# Predictions of a model fitted to DFT for materials that may not exist (not calculations)

According to ML-r²SCAN+rVV10, IrFS [Pca21] has a formation energy from the elements of -0.92 eV per atom.